formula & space group & system & method & remark & result \\
\hline
In2Cr2O7 & No. 15 & - & ML-r²SCAN+U & - & C44 50.2 GPa \\
Bi2Te2S & R-3m & N on S's site, in the growth that favours it most & ML-r²SCAN+rVV10 with HSE06 band edges & further charges may be stable & formation energy in the -1 charge state with the Fermi level at the valence band maximum 3.69 eV \\